Estimates for ideal, clean interfaces

ML-estimated r²SCAN+rVV10 run on fcc lead(110) covered by fcc platinum(110) finished: work of separation (WoS) = 2.9 J m-2
ML-estimated r²SCAN+rVV10 run on Fm-3m HgPo(110) on I4/mcm Ta2B(101) finished: work of separation (WoS) = 2.7 J m-2
ML-estimated r²SCAN+rVV10 run on orthorhombic Ag3Sn(100) covered by orthorhombic ditungsten carbide (010) finished: work of separation (WoS) = 2.8 J m-2
ML-estimated r²SCAN+rVV10 run on cubic TiW(110) [bcc (110)] covered by antifluorite dirhodium phosphide (110) finished: work of separation (WoS) = 4.6 J m-2
ML-estimated r²SCAN+rVV10 run on tetragonal manganese(II) fluoride (101) covered by fcc gold(100) (remark: this method failed a lab check: work of separation) finished: work of separation (WoS) = 0.6 J m-2
ML-estimated r²SCAN+rVV10 run on P42/mnm IrO2(100) on Pmmm KAuO2(011) (remark: this method failed a lab check: work of separation) finished: work of separation (WoS) = 1.4 J m-2
ML-estimated r²SCAN+rVV10 run on hexagonal magnesium diboride (10-11) covered by titanium disilicide (111) [Fddd] finished: work of separation (WoS) = 2.1 J m-2
ML-estimated r²SCAN+rVV10 run on Im-3m V(110) on P63/mmc MnSb(10-10) finished: work of separation (WoS) = 3.4 J m-2
ML-estimated r²SCAN+rVV10 run on cubic zirconium oxysulfide (100) covered by rock-salt magnesium oxide (100) finished: work of separation (WoS) = 1.4 J m-2
ML-estimated r²SCAN+rVV10 run on ferroelectric orthorhombic hafnium oxide (100) covered by rhombohedral PdCoO2(01-15) (remark: this method failed a lab check: work of separation) finished: work of separation (WoS) = 1.7 J m-2
ML-estimated r²SCAN+rVV10 run on hexagonal potassium antimonide (10-10) covered by cubic zirconia(111) finished: work of separation (WoS) = 0.4 J m-2
ML-estimated r²SCAN+rVV10 run on cubic barium stannate (100) covered by hexagonal zirconium diboride (10-11) (remark: this method failed a lab check: work of separation) finished: work of separation (WoS) = 2.4 J m-2